Estimates from a network trained on simulations for possibly hypothetical materials

orthorhombic ZrFe5P2 [Immm] was studied in ML-r²SCAN, where its free-carrier plasma frequency equals 2.8 eV.